Values estimated by a neural network for known or invented materials (not calculations):

crystal & symmetry & method & γ_surf [J/m^2] \\
\hline
DyLuIrAu(110) & F-43m & ML-r2SCAN & 1.20 \\